Estimated by a model fitted to DFT

| compound | space group | system | functional | remark | result |
|---|---|---|---|---|---|
| monoclinic HfO2 | P21/c | single Sc atom replacing Hf next to P at a site normally held by O | ML-estimated HSE06 | shallow levels aren't counted | 0/-2 level, VBM-referenced 2.83 eV |
| HfZrO4 | Pc | arsenic on the oxygen site paired with a missing oxygen atom, an ordered alloy | ML-predicted HSE06 | shallow levels aren't counted | energy of the 0/-1 transition above the valence band top 4.27 eV |
| 4H-SiC | P63mc | O occupying one C site as a nearest neighbour of one Cl atom in an interstitial position | ML-predicted HSE06 | - | charge-neutral pair binding energy 3.17 eV |
| C | Fd-3m | arsenic atom occupying a carbon site paired with interstitial oxygen | ML-estimated HSE06 | - | binding energy (positive if they attract) (As_C(+1) + O_i(0) → As_C–O_i(+1)) -0.16 eV |
| bixbyite Y2O3 | - | Zr on Y's site next to interstitial Li | ML-predicted HSE06 | - | binding energy (positive if they attract) (Zr_Y(+1) + Li_i(+1) → Zr_Y–Li_i(+2)) -0.1 eV |
| wurtzite ZnO | P63mc | I_O-Mo_Zn pair | ML-HSE06 | - | energy lowering upon pairing, I_O(+1) + Mo_Zn(+1) + e⁻ → I_O–Mo_Zn(+1) -0.12 eV |
| α-Al2O3 | - | C occupying one Al site in the first coordination shell of one S atom in place of a host O atom | surrogate HSE06 | shallow levels aren't counted | ε(+3/+1) measured down from the conduction band edge 6.67 eV |
| α-quartz SiO2 | - | Be interstitial and Be occupying one Si site on neighbouring sites | ML-estimated HSE06 | - | binding energy for Be_Si(-2) + Be_i(0) → Be_Si–Be_i(-2) 0.89 eV |
| InGaZnO4 | P2/m | Be on In's site next to Sn on In's site, an ordered alloy | estimated HSE06 | - | pair binding energy at total charge +1 0.05 eV |
| ZnTe | F-43m | Ta_Zn–V_Zn pair carrying total charge -1, zinc-blende | ML-estimated HSE06 | - | migration enthalpy 1.6 eV |
| monoclinic gallium(III) oxide | - | Fe incorporated on the Ga sublattice next to interstitial vanadium | ML-predicted HSE06 | shallow levels aren't counted | transition level ε(1+/0) measured from the VBM 3.57 eV |
| monoclinic ZrO2 | - | Ge_Zr-Sn_Zr complex | estimated HSE06 | - | binding energy for all-neutral constituents 0.22 eV |
| hafnon, HfSiO4 | - | Be on Hf's site next to Y on Hf's site | ML-predicted HSE06 | - | Fermi-level-dependent binding energy at the conduction band's bottom -0.42 eV |
| quartz-type GeO2 | - | Se-on-O substitution next to Sb occupying one Ge site | surrogate HSE06 | shallow levels aren't counted | ε(0/-1) referenced to the valence band edge 5.16 eV |
| sinoite (Si2N2O) | - | Ba on Si's site next to S on N's site | ML-predicted HSE06 | shallow levels aren't counted | -1/-3 level, VBM-referenced 6.21 eV |
| Si | Fd-3m | H hopping via vacancies, diamond-cubic, on Si's site, paired with a vacancy of Si, charge -2 | ML-predicted HSE06 | - | migration enthalpy 2.09 eV |